Estimates, from a fitted model

ML-estimated formation energy [eV/atom]
Nd2Gd6V2Te3O14: -3.16
Ca6C: -0.06
Mo0.85Cr0.15F2: -2.31
Tb3Ta10NbCd: -0.03
V3ScO9: -2.66
Zr2Pt: -0.83
MgBa: -0.09
MnS4C2: -0.19
CsC3: 0.11
NiOs: 0.08
CuH2Cl2O: -0.89
CsAuBr4: -0.88
Li3Sm2CuAsO8: -2.49
RbAgS: -0.79
LaFe2As3: -0.71
potassium hexafluorostannate (K2SnF6): -2.98